Formula & Symmetry & Method & Result \\
\hline
Y2Pt3Zn & Fmmm & ML-r²SCAN & imaginary part of the dielectric constant due to interband transitions at 1.25 eV 19 \\
Pt₄Sn₆Mn₁₂Hf₁₅Ra₂ & P3̄m1 & ML-r²SCAN & imaginary part of the dielectric constant due to interband transitions at 5 eV 9 \\